{"formula": "Ba2MgNi9", "sg": "R3m", "case": "(02-21) surface", "xc": "ML-r2SCAN", "surface energy σ [J m⁻²]": 1.05}